Estimated by a model fitted to DFT

{"compound": "HfO2", "space_group": "No. 29", "system": "pair made of calcium on the hafnium site and iron on the hafnium site (CaHf–FeHf)", "method": "estimated HSE06", "binding energy (positive if they attract) (Fermi level at the conduction band's bottom) [eV]": -0.54}